crystal & space group & functional & resistivity at 300 K [μΩ cm] \\
\hline
Bi₃VZr₃ & Cmcm & ML-DFT-r2SCAN & 106 \\